Read every value below as a machine-learned estimate of what the stated method would give, not as a calculation or measurement. Some random noise has been added.

If you need the relaxed separation energy per unit area for Cr(110)/rock salt-type TiN(110) with Si at an areal density of 2.6 nm^-2 between film and substrate (remark: this method has passed no lab check, and failed one on pairs that react), ML-r2SCAN+rVV10 gives 3.37 J/m².
Turning to a vacant site bordered by three P and one Ga in substitutional positions in Si (Fd-3m) (remark: all defects neutral), the ML-HSE06 cumulative binding energy amounts to 6.6 eV.
The short answer is that the ML-HSE06 binding energy for Pt occupying one Si site directly beside Hf occupying one Si site in SiGe, ordered as zinc blende (the real alloy is random) (remark: all defects neutral) is about 1.04 eV.
System: the W_i defect adjacent to Co on the Al sublattice in wurtzite AlN; functional: ML-HSE06; neutral binding energy (referenced to the two isolated neutral defects, positive if pairing is favoured): 4.4 eV.
Using ML-r2SCAN, we find that the dopant segregation energy (positive if the dopant prefers the semiconductor interior to every interface site) for an interstitial Fe atom located at the Ge(111)/Ni2Si boundary (remark: an idealized interface) is -2.7 eV.
Going by ML-r2SCAN, the segregation energy (energy change on moving the dopant from inside the semiconductor to its most stable interface site) for S substituting for Si at the PtGe2 (CaCl2 type)/Si(001) interface (remark: an idealized interface) should be -2.4 eV.
Turning to one Sb atom in place of a host Si atom and the Al interstitial side by side in Si (Fd-3m), the ML-HSE06 binding energy (neutral pair relative to its separate neutral parts, positive if bound) amounts to 0.0 eV.
For a system consisting of the Cu(111)/C40-type TaSi2(0001) boundary decorated with 3.8e14 atoms/cm² of C (remark: not checked against measurements), the ML-r2SCAN interfacial work of separation (both surfaces relaxed, impurity retained by the one that binds it more strongly) is 2.51 J/m2.
Within the ML-HSE06 approximation, the pairwise binding energy for Te on the O sublattice immediately neighbouring Cl at a site normally held by O in MgO (remark: all defects neutral) takes the value about 0.0 eV.
